Estimates, from a fitted model

For each compound: ML-estimated band gap [eV]; ML-estimated bulk modulus [gigapascals]; ML-estimated thermal conductivity k [W/mK]; ML-estimated highest zone-center phonon frequency [cm⁻¹]
cubic PbS₀.₂Se₀.₈ (Fm-3m, cubic) 0.23 52 1.42 63.2
Cl8 Cu1 Rb2 Se2 1.91 14 0.54 346
CoC3N5 3.44 44 5.7 2497
Os1 Si2 0.94 220 19.9 509
Bi3 Cs1 Ni1 S8 Zr1 0.71 39 0.62 362
P2Se2O9 4.88 43 4.00 1128
Ga₀.₄₄N₀.₅₆ 2.89 190 41.1 810
Ca1 Er1 F6 Na1 10.93 72 3.04 463
Ba₀.₁₈Sr₀.₁₂Ca₀.₃MoPb₀.₄O₄ 3.49 70 1.76 896
Cs2NaGaCl6 5.31 22 0.82 311
Al1 Eu1 O12 S3 3.51 45 3.57 1317
Ag1 Cs1 S3 Zr1 1.80 36 0.63 343
Cs1 Ge1 Se4 Tl1 1.92 16 0.51 302
Ba2 Cs1 O10 Ta3 3.62 90 1.71 867
Ba0.16Sr3.84Bi6Se13 0.60 43 0.72 155
Cl3 Fe1 O9 3.00 23 2.47 1169
triclinic K₂Co₀.₅Cd₂.₅Se₄O₁₂ (P-1, triclinic) 3.75 37 1.45 825
Ca1 O8 Sr2 Te1 Ti1 3.39 130 1.39 802
Cs3 I11 Pt2 1.24 13 0.54 184
Y3SbS7 1.91 60 1.07 376
NdNb₀.₂₅Sb₀.₇₅O₄ 3.89 140 2.55 787
GaBi0.08As0.92 0.93 73 10.2 269
CrCu(SbS3)2 0.86 42 1.10 387
Al0.95In0.05As0.76Sb0.24 1.75 69 12.3 380